triclinic Sr₂ZnSbAs in P1̄, no. 2
functional: an ML model of an optimally tuned hybrid with spin-orbit coupling
estimated Eg: 1.1 eV

SrAs(BS3)2 in P-1
functional: ML-DFT-HSE06
estimated Eg: 1.7 eV

monoclinic Al₁₂In₃GaO₂₄ in C2/m, no. 12
functional: ML-DFT-HSE06
estimated Eg: 5.0 eV

orthorhombic ZnGa₂SiSb₄ in P222₁, no. 17
functional: ML-DFT-HSE06
estimated Eg: 0.9 eV

rhombohedral Cs₂BaCdI₆ in R3, no. 146
functional: ML-DFT-HSE06
estimated Eg: 3.6 eV

SrCdZnSb2 in P3m1
functional: ML-HSE06 with spin-orbit coupling
estimated Eg: 0.2 eV

tetragonal ordered Cd₀.₈Hg₀.₂Te in I4̄, no. 82
functional: ML-G0W0 with spin-orbit coupling
estimated Eg: 1.1 eV

tetragonal Tl₃SF₈ in I4̄2m, no. 121
functional: ML-DFT-HSE06
estimated Eg: 3.4 eV

monoclinic Ba₃Y₂Sn₃W₃O₂₁ in C2/c, no. 15
functional: ML-DFT-HSE06
estimated Eg: 4.6 eV

cubic Rb₃HPo in Pm3̄m, no. 221
functional: ML-DFT-HSE06
estimated Eg: 2.9 eV

tetragonal LiZnRhF₆ in P4₂nm, no. 102
functional: ML-DFT-HSE06
estimated Eg: 4.4 eV

tetragonal Sr₄TlCu₃S₂O₁₃ in I4/mmm, no. 139
functional: ML-GW (G0W0@r2SCAN)
estimated Eg: 1.7 eV

rhombohedral Gd₄Lu₃ScSi₄O₂₀ in R3, no. 146
functional: ML-DFT-HSE06
estimated Eg: 6.3 eV

La12Tl3GaCo4Se28 in P3
functional: ML-DFT-HSE06
estimated Eg: 1.3 eV

monoclinic LaYO₂(O₂) in Cm, no. 8
functional: ML-DD-RSH-CAM with spin-orbit coupling
estimated Eg: 7.0 eV

monoclinic BaLaSb₂Se₆ in P2₁/c, no. 14
functional: ML-DFT-HSE06
estimated Eg: 1.1 eV

trigonal LiHgRhF₆ in P3̄1c, no. 163
functional: ML-DFT-HSE06
estimated Eg: 3.4 eV

tetragonal Mn₃CuSn₂AsHPd₂ in P4/mmm, no. 123
functional: ML-DFT-HSE06
estimated Eg: 0.0 eV

triclinic La₄IrSi₅O₁₈ in P1, no. 1
functional: ML-DFT-HSE06
estimated Eg: 2.4 eV

monoclinic ScAs₃Se₆ in C2, no. 5
functional: ML-DFT-HSE06
estimated Eg: 1.4 eV

triclinic CsSbSe₂ in P1̄, no. 2
functional: ML-DD-r2SCANH with spin-orbit coupling
estimated Eg: 2.6 eV

BeZn13TeSe15 in R3m
functional: ML-G0W0 with spin-orbit coupling
estimated Eg: 1.4 eV

monoclinic Ba₃YSb₃ in P2₁/c, no. 14
functional: ML-HSE06 with spin-orbit coupling
estimated Eg: 1.4 eV

monoclinic K₂MoRu₃O₁₂ in C2, no. 5
functional: ML-DFT-HSE06
estimated Eg: 1.0 eV